## Tm2(GeN2)3 [C2/m]
ML-r2SCAN shifted to the HSE06 gap results
refractive index at long wavelengths: 2.33

## CaScO(AsO$_4$) [C2/c, No. 15]
ML-r2SCAN shifted to the HSE06 gap results
refractive index at long wavelengths: 1.81

## Ca$_3$VCl$_8$ [R$\bar{3}$m, No. 166]
ML-r2SCAN+U+rVV10 shifted to the HSE06 gap results
refractive index at long wavelengths: 1.70

## VBrCl [P3m1]
ML-r2SCAN+U shifted to the HSE06 gap results
refractive index at long wavelengths: 1.92

## ordered Hg$_{0.5}$Mg$_{0.5}$S [P3m1, No. 156]
ML-r2SCAN+rVV10 shifted to the HSE06 gap results
refractive index at long wavelengths: 2.37

## Cu2Rb3OsO6 [C2/m]
ML-r2SCAN shifted to the HSE06 gap results
refractive index at long wavelengths: 2.15

## C7H4I2O2 [P212121]
ML-r2SCAN+rVV10 shifted to the HSE06 gap results
refractive index at long wavelengths: 1.94

## Ca$_2$ZnMoN$_4$ [Pmn2$_1$, No. 31]
ML-r2SCAN shifted to the HSE06 gap results
refractive index at long wavelengths: 2.39